Output of a DFT surrogate for possibly hypothetical materials.

[ML-HSE06 + spin-orbit coupling] Mg0.5Hg0.5Te/ZnTe heterojunction, (001) orientation, at the in-plane lattice constant of CdTe (remark: this method failed a lab check): VBO (Hg0.5Mg0.5Te relative to ZnTe) = -0.3 eV